Rough figures, taken from calculations and perturbed at random

Crystal  Space group  Case  Theory  Charge-state transition level (3+/2+) referenced to the VBM [eV]
monoclinic HfO2  P21/c  complex of N on the O site and Ti on the Hf site  approximate HSE06  1.4